Task: estimate the ML-r2SCAN+rVV10 result for Ru (0001) deposited on ZnAl2O4 (001) (spinel type) (remark: this method failed a lab check).
Answer: work of separation (WoS) 1.2 J m⁻²

Q: What does ML-DFT (r2SCAN) give for tetragonal GaMg2SrGe [I4mm]?
A: The bulk modulus K is 50 GPa.

Task: estimate the ML-r2SCAN+rVV10 result for hexagonal Zr3Te4 [P63/m].
Answer: formation energy from the elements -1.1 eV/atom

Task: estimate the ML-r2SCAN+rVV10 with HSE06 band edges result for orthorhombic BeAl2O4 (100) covered by tetragonal Pt2Si (112) (remark: this method failed a lab check).
Answer: n-type Schottky barrier 5.4 eV

Q: What does ML-r2SCAN+rVV10 give for a-Al2O3–SrO–SiO2 (37.9 mol% Al2O3, 38.6 mol% SrO, 23.4 mol% SiO2) (remark: a learned potential made the glass)?
A: The density ρ is 3.3 g/cm³.

Task: estimate the ML-r2SCAN+U result for Ca3SeO6 [R-3].
Answer: formation energy from the elements -2.5 eV/atom

Task: estimate the ML model of a dielectric-dependent hybrid + spin-orbit coupling result for the KxNa1−xTaO3 (x = 0.5)–SrxCa1−xHfO3 (x = 0.5) heterointerface, strained to KNbO3 (001) (remark: this method failed a lab check).
Answer: VBM of K0.5Na0.5TaO3 relative to Sr0.5Ca0.5HfO3 0.3 eV

Q: What does ML-r2SCAN+U give for rhombohedral Y3O3Se(21-31) [R-3] (from the bulk band edges)?
A: The ionisation energy is 3.3 eV.